Estimates, from a fitted model

Columns: ML-estimated bulk modulus B [GPa]; ML-estimated Debye temperature θ_D [K]; ML-estimated room-temperature thermal conductivity [W/(m K)]; ML-estimated energy of formation [eV/atom]
As2POs3S3: 175 440 11.6 -0.47
PrCrSb3: 81 218 8.2 -0.62
tetragonal NdFeAsO0.97F0.03 (space group P4/nmm, #129): 95 317 3.60 -1.94
K1.34Na0.66MgC2O6: 56 464 2.12 -2.14
Te0.9O0.1: 21.4 149 1.15 -0.14
Tc1.5Re0.5O7: 23.4 235 2.27 -1.40
cubic KSb2O6 (space group Fd-3m, #227): 121 412 6.0 -1.73
Yb2SiB2Rh5: 211 341 18.4 -0.87
GdNdO3: 141 393 2.09 -3.76
Zr6Co6Si11B2C2: 172 532 11.1 -0.71
RbAlGe2O6: 77 452 2.97 -2.40
SmSnAg: 69 264 2.24 -0.62
Zn0.98Co0.02O: 143 422 24.2 -1.80
Br4N5: 7.5 125 1.70 0.31
RbCr4InO8: 165 478 3.82 -2.27
Ni0.95Co0.05F2: 114 459 7.5 -2.27
NiPdO2: 179 398 45.8 -0.98
Ga7S10: 47.2 309 2.88 -1.07
cubic Zn0.96Fe0.04Se (space group F-43m, #216): 64 270 7.7 -0.83
monoclinic bromine monochloride (space group P2_1/c, #14): 7.5 129 1.21 -0.12
Mg0.29Fe0.71O: 153 555 6.1 -1.94
NiGeO3: 203 607 9.7 -1.72
sodium aurate: 67 280 5.1 -0.89
CsDyO2: 86 299 2.01 -2.98